A fitted model's guesses (not simulated directly).

Calculations on CaAu$_{2}$Ga$_{3}$ (1 1 0) (C2/m) with ML-RPBE yield a RPBE ΔE$_{ads}$(*N) of 0.26 eV. Calculations on DyAgSe$_{2}$ (P$\bar{1}$) with ML-r²SCAN yield a formation energy per atom of -1.40 eV atom⁻¹. With ML-r2SCAN+rVV10, we obtain for the (1-10) surface of C12H19NNiSi (P-1) a valence band maximum below the vacuum level of 4.02 eV. Calculations on Fe3Si on AlGaAs2(001) with ML-r²SCAN yield an areal energy density of the interface of 2.14 J/m^2. Calculations on ZrNCl monolayer in contact with Rh(111) with ML-r2SCAN+rVV10 with HSE06 band edges (remark: this method failed a lab check) yield an electron injection barrier of 0.25 eV. With ML-r²SCAN, we obtain for PbSi$_{3}$/a-SiO$_{2}$ (remark: a learned potential made the glass; this method failed a lab check) an EWF of 4.06 eV. With ML-r²SCAN, we obtain for YNb$_{3}$C$_{3}$ (P4$_{2}$/mnm) a bulk modulus K of 209 GPa. With ML-HSE06 + spin-orbit coupling, we obtain for In0.375Ga0.625As/In0.25Al0.75As on InAs0.9375Sb0.0625(001) (remark: this method failed a lab check) a conduction-band offset (In$_{0.25}$Al$_{0.75}$As minus In$_{0.375}$Ga$_{0.625}$As) of 0.85 eV.